Learned estimates of DFT results for materials that may not exist:

When the (110) surface of PdSn4Ge4 (space group I4/mmm) is calculated with ML-DFT-r2SCAN, the surface energy σ is 0.5 J/m^2.